Rough figures, taken from calculations and perturbed at random.

System: Mg incorporated on Ge or Si sites at the boundary between the Si0.5Ge0.5 layer and the underlying Si(001) (impurity sheet density 1.69×10¹⁴ cm⁻²) (remark: the alloy is an ordered stand-in); functional: approximate r²SCAN; energy relative to the main interface site (in place of Si, in the third atomic layer of Si): about 0.44 eV.
The table lists the approximate r²SCAN energy relative to the main interface site (as an interstitial, in the interface) for interstitial Cu at the AlAs/GaAs(001) interface (impurity sheet density 1.56×10¹⁴ cm⁻²) as about 0.00 eV.
If you need the energy relative to the main interface site (in place of Si, in the interior of Si) for Zn substituting for Ge or Si at the Si/Si0.75Ge0.25(001) interface (impurity sheet density 1.66×10¹⁴ cm⁻²) (remark: the alloy is an ordered stand-in), approximate r²SCAN gives 0.2 eV.
Based on approximate HSE06, the energy relative to the main interface site (in place of Ge, in the second atomic layer of Si0.5Ge0.5) for Se in place of Ge or Si at the interface of Si0.5Ge0.5 on Si(110) (1.19×10¹⁴ per cm²) (remark: the alloy is an ordered stand-in) is estimated at 0.0 eV.
The energy relative to the main interface site (in place of Si, in the second atomic layer of Si) obtained with approximate r²SCAN for As in place of Ge or Si at the interface of Si0.5Ge0.5 on Si(001) (1.69×10¹⁴ per cm²) (remark: the alloy is an ordered stand-in) is about 0.07 eV.
